Estimates from a network trained on simulations for materials that may not exist

When the Si0.9375Sn0.0625–Si0.0625Ge0.84375Sn0.09375 heterointerface, (001) orientation, at the in-plane lattice constant of Si0.5Ge0.5 is calculated with ML-HSE06+SOC (remark: this method failed a lab check), the valence band step from Si0.0625Ge0.84375Sn0.09375 to Si0.9375Sn0.0625 is -0.85 eV. We ran ML-HSE06+SOC on the In0.875Ga0.125As0.5625Sb0.4375–In0.0625Ga0.9375P0.0625Sb0.9375 heterointerface, (001) orientation, at the in-plane lattice constant of GaSb (remark: this method failed a lab check) and found that its valence band step from In0.0625Ga0.9375P0.0625Sb0.9375 to In0.875Ga0.125As0.5625Sb0.4375 is -0.16 eV. When the Hg0.5Cd0.5S–In0.3125Al0.125Ga0.5625As0.5Sb0.5 heterointerface, (001) orientation, at the in-plane lattice constant of GaSb is calculated with ML-HSE06+SOC (remark: this method failed a lab check), the valence band step from In0.3125Al0.125Ga0.5625As0.5Sb0.5 to Hg0.5Cd0.5S is -1.05 eV. We ran ML-HSE06+SOC on the InAs–In0.1875Al0.8125P0.0625Sb0.9375 heterointerface, (110) orientation, at the in-plane lattice constant of GaSb (remark: this method failed a lab check) and found that its valence band step from In0.1875Al0.8125P0.0625Sb0.9375 to InAs is -0.33 eV. When the In0.25Ga0.75As0.1875P0.8125–In0.5Ga0.5P heterointerface, (001) orientation, at the in-plane lattice constant of In0.5Al0.5P is calculated with ML-HSE06+SOC (remark: this method failed a lab check), the valence band step from In0.5Ga0.5P to In0.25Ga0.75As0.1875P0.8125 is 0.17 eV. When ZnS0.3125Se0.1875Te0.5/In0.6875Ga0.3125As0.6875P0.3125 on GaAs(001) is calculated with ML-HSE06+SOC (remark: this method failed a lab check), the valence band step from In0.6875Ga0.3125As0.6875P0.3125 to ZnS0.3125Se0.1875Te0.5 is -0.35 eV. We ran ML-HSE06+SOC on the In0.375Ga0.625N–In0.1875Al0.3125Ga0.5N heterointerface, (10−10) orientation, at the in-plane lattice constant of GaN (remark: this method failed a lab check) and found that its valence band step from In0.1875Al0.3125Ga0.5N to In0.375Ga0.625N is 0.39 eV. When the Al0.3125Ga0.6875As–Al0.625Ga0.375P heterointerface, (110) orientation, at the in-plane lattice constant of Hg0.3125Zn0.6875S0.9375Se0.0625 is calculated with ML-HSE06+SOC (remark: this method failed a lab check), the valence band step from Al0.625Ga0.375P to Al0.3125Ga0.6875As is 0.70 eV. When the InAs–InAs0.4375P0.5625 heterointerface, (001) orientation, at the in-plane lattice constant of In0.625Al0.375As is calculated with ML-HSE06+SOC (remark: this method failed a lab check), the valence band step from InAs0.4375P0.5625 to InAs is 0.31 eV. When CdTe/Hg0.625Mg0.375Te on CdTe(001) is calculated with ML-HSE06+SOC (remark: this method failed a lab check), the valence band step from Hg0.625Mg0.375Te to CdTe is -0.10 eV. We ran ML-HSE06+SOC on the Al0.25Ga0.75As0.4375P0.5625–In0.3125Ga0.6875P heterointerface, (110) orientation, at the in-plane lattice constant of InP (remark: this method failed a lab check) and found that its valence band step from In0.3125Ga0.6875P to Al0.25Ga0.75As0.4375P0.5625 is 0.09 eV. When the In0.1875Al0.0625Ga0.75As–ZnS0.375Se0.25Te0.375 heterointerface, (001) orientation, at the in-plane lattice constant of GaAs is calculated with ML-HSE06+SOC (remark: this method failed a lab check), the valence band step from ZnS0.375Se0.25Te0.375 to In0.1875Al0.0625Ga0.75As is 0.47 eV. When the In0.4375Ga0.5625As0.6875P0.3125–In0.6875Al0.3125As0.4375P0.5625 heterointerface, (001) orientation, at the in-plane lattice constant of GaAs is calculated with ML-HSE06+SOC (remark: this method failed a lab check), the valence band step from In0.6875Al0.3125As0.4375P0.5625 to In0.4375Ga0.5625As0.6875P0.3125 is 0.24 eV. We ran ML-HSE06+SOC on the In0.125Al0.4375Ga0.4375N–Al0.5625Ga0.4375N heterointerface, (10−10) orientation, at the in-plane lattice constant of Al0.625Ga0.375N (remark: this method failed a lab check) and found that its valence band step from Al0.5625Ga0.4375N to In0.125Al0.4375Ga0.4375N is 0.34 eV. We ran ML-HSE06+SOC on the In0.625Al0.1875Ga0.1875As–In0.6875Al0.3125As heterointerface, (001) orientation, at the in-plane lattice constant of InP (remark: this method failed a lab check) and found that its valence band step from In0.6875Al0.3125As to In0.625Al0.1875Ga0.1875As is 0.03 eV. We ran ML-HSE06+SOC on the MgS–In0.875Al0.125As0.9375Sb0.0625 heterointerface, (001) orientation, at the in-plane lattice constant of Hg0.375Mg0.625S (remark: this method failed a lab check) and found that its valence band step from In0.875Al0.125As0.9375Sb0.0625 to MgS is -2.49 eV. We ran ML-HSE06+SOC on the In0.6875Al0.3125As–Hg0.375Mg0.625S0.4375Se0.5625 heterointerface, (001) orientation, at the in-plane lattice constant of InP (remark: this method failed a lab check) and found that its valence band step from Hg0.375Mg0.625S0.4375Se0.5625 to In0.6875Al0.3125As is 1.07 eV. When the Al0.4375Ga0.5625As–MgSe heterointerface, (110) orientation, at the in-plane lattice constant of Ge is calculated with ML-HSE06+SOC (remark: this method failed a lab check), the valence band step from MgSe to Al0.4375Ga0.5625As is 1.69 eV. When the MgS0.375Se0.625–Al0.4375Ga0.5625Sb heterointerface, (001) orientation, at the in-plane lattice constant of GaSb is calculated with ML-HSE06+SOC (remark: this method failed a lab check), the valence band step from Al0.4375Ga0.5625Sb to MgS0.375Se0.625 is -2.23 eV. We ran ML-HSE06+SOC on the In0.625Al0.1875Ga0.1875As–GaAs heterointerface, (001) orientation, at the in-plane lattice constant of GaAs (remark: this method failed a lab check) and found that its valence band step from GaAs to In0.625Al0.1875Ga0.1875As is 0.12 eV. When the GaAs0.75Sb0.25–Ge heterointerface, (001) orientation, at the in-plane lattice constant of ZnSe is calculated with ML-HSE06+SOC (remark: this method failed a lab check), the valence band step from Ge to GaAs0.75Sb0.25 is -0.24 eV. When In0.1875Ga0.8125N/Al0.5Ga0.5N on GaN(10−10) is calculated with ML-HSE06+SOC (remark: this method failed a lab check), the valence band step from Al0.5Ga0.5N to In0.1875Ga0.8125N is 0.48 eV. We ran ML-HSE06+SOC on the Al0.125Ga0.875N–In0.0625Al0.9375N heterointerface, (10−10) orientation, at the in-plane lattice constant of AlN (remark: this method failed a lab check) and found that its valence band step from In0.0625Al0.9375N to Al0.125Ga0.875N is 0.65 eV. When the Al0.875Ga0.125As0.8125Sb0.1875–GaP heterointerface, (001) orientation, at the in-plane lattice constant of GaAs0.875P0.125 is calculated with ML-HSE06+SOC (remark: this method failed a lab check), the valence band step from GaP to Al0.875Ga0.125As0.8125Sb0.1875 is 0.23 eV. When the AlP0.25Sb0.75–ZnS0.6875Se0.3125 heterointerface, (110) orientation, at the in-plane lattice constant of Ge is calculated with ML-HSE06+SOC (remark: this method failed a lab check), the valence band step from ZnS0.6875Se0.3125 to AlP0.25Sb0.75 is 1.79 eV. We ran ML-HSE06+SOC on GaAs0.0625Sb0.9375/In0.6875Al0.3125P0.5Sb0.5 on GaAs(001) (remark: this method failed a lab check) and found that its valence band step from In0.6875Al0.3125P0.5Sb0.5 to GaAs0.0625Sb0.9375 is 0.56 eV. When the Hg0.1875Zn0.6875Cd0.125Se–ZnSe0.9375Te0.0625 heterointerface, (001) orientation, at the in-plane lattice constant of GaAs is calculated with ML-HSE06+SOC (remark: this method failed a lab check), the valence band step from ZnSe0.9375Te0.0625 to Hg0.1875Zn0.6875Cd0.125Se is 0.08 eV. We ran ML-HSE06+SOC on the In0.5625Ga0.4375As–MgS heterointerface, (001) orientation, at the in-plane lattice constant of GaAs0.4375Sb0.5625 (remark: this method failed a lab check) and found that its valence band step from MgS to In0.5625Ga0.4375As is 2.21 eV. We ran ML-HSE06+SOC on Zn0.625Cd0.375S0.625Se0.3125Te0.0625/GaAs on GaAs(110) (remark: this method failed a lab check) and found that its valence band step from GaAs to Zn0.625Cd0.375S0.625Se0.3125Te0.0625 is -1.01 eV. We ran ML-HSE06+SOC on the In0.8125Al0.1875P–GaSb heterointerface, (110) orientation, at the in-plane lattice constant of InAs (remark: this method failed a lab check) and found that its valence band step from GaSb to In0.8125Al0.1875P is -0.95 eV. We ran ML-HSE06+SOC on the Ge–Hg0.25Zn0.5Cd0.25S heterointerface, (001) orientation, at the in-plane lattice constant of GaAs (remark: this method failed a lab check) and found that its valence band step from Hg0.25Zn0.5Cd0.25S to Ge is 1.69 eV. We ran ML-HSE06+SOC on the In0.875Al0.125As–Al0.25Ga0.75As0.1875Sb0.8125 heterointerface, (110) orientation, at the in-plane lattice constant of InP (remark: this method failed a lab check) and found that its valence band step from Al0.25Ga0.75As0.1875Sb0.8125 to In0.875Al0.125As is -0.55 eV.